Machine-learning estimates, not calculations

Q: What does estimated r2SCAN+rVV10 give for cubic HoTl(110) deposited on tetragonal Gd₂BiO₂(103)?
A: The work of separation is 1.6 J/m².

Q: What does estimated r2SCAN+rVV10 give for orthorhombic FeB(210) deposited on rhombohedral NaYS₂(10-14) (remark: this method failed a lab check: work of separation)?
A: The work of separation is 1.2 J/m².

Task: estimate the estimated r2SCAN+rVV10 result for P63/mmc Cr2AlC(0001) on Fddd TiSi2(001).
Answer: work of separation 5.4 J/m²

Task: estimate the estimated r2SCAN+rVV10 result for orthorhombic Pd₂B(110) deposited on cubic LaBi(100).
Answer: work of separation 1.7 J/m²

Task: estimate the estimated r2SCAN+rVV10 result for hexagonal NdGa₂(0001) deposited on monoclinic SrGa₄O₇(100) (remark: this method failed a lab check: work of separation).
Answer: work of separation 2.9 J/m²

Task: estimate the estimated r2SCAN+rVV10 result for I4/mcm Pt3Ge(211) on P6/mmm LaZn5(0001).
Answer: work of separation 3.5 J/m²

Q: What does estimated r2SCAN+rVV10 give for Fm-3m Co(100) on Fm-3m Al(111)?
A: The work of separation is 4.3 J/m².

Task: estimate the estimated r2SCAN+rVV10 result for tetragonal Bi₂O₂Se(101) deposited on monoclinic PbTi₃O₇(001).
Answer: work of separation 1.2 J/m²

Task: estimate the estimated r2SCAN+rVV10 result for Bi(0001) on HfSi(111) (FeB structure) (remark: this method has passed no lab check, and failed one on pairs that react).
Answer: work of separation 0.9 J/m²

Q: What does estimated r2SCAN+rVV10 give for hexagonal WC(11-20) deposited on cubic CdSe(111)A (remark: this method failed a lab check: work of separation)?
A: The work of separation is 1.4 J/m².

Task: estimate the estimated r2SCAN+rVV10 result for cubic LaPb₃(100) deposited on cubic TbN(100) (remark: this method failed a lab check: work of separation).
Answer: work of separation 1.4 J/m²

Q: What does estimated r2SCAN+rVV10 give for tetragonal Bi₂O₂Se(112) deposited on rhombohedral ZnSnF₆(01-12)?
A: The work of separation is 0.4 J/m².